Estimated by a model fitted to DFT

With ML-r²SCAN, we obtain for Mg diffusing interstitially in 4H-SiC (q=0) a migration barrier of 2.2 eV.

With surrogate r²SCAN, we obtain for vacancy-mediated As diffusion on the O sublattice in rutile SnO$_{2}$ (q=-1) a migration barrier of 3.02 eV.

With ML-estimated r²SCAN, we obtain for C diffusing interstitially in Si (q=-2) a migration barrier of 0.67 eV.